Rough figures, taken from calculations and perturbed at random

monoclinic HfO2, N_O-V_O pair by approximate HSE06 (remark: N_O–v_O(+6) may not be converged) -> fixed-charge binding energy (q = +6) -0.92 eV